# Output of a DFT surrogate for possibly hypothetical materials (not calculations)

We ran ML-r²SCAN+rVV10 with HSE06 band edges on an oxygen-on-phosphorus substitution in AlP [F-43m] (remark: further charges may be stable) and found that its (0/−1) thermodynamic transition level below the conduction band edge is 0.22 eV. We ran ML-r2SCAN on YBiP2Se2O12 [P-1] and found that its energy offset of the second conduction band from the first is 0.13 eV. When Co2PdO4 [P4/ncc] is calculated with ML-r2SCAN, the n is 2.87. We ran ML-r²SCAN+rVV10 with HSE06 band edges on P-3m1 Nd2O2Se(0001) on Ibam SiS2(110) (remark: 4f levels left out) and found that its conduction band lineup (Nd2O2Se measured from SiS2) is 1.44 eV.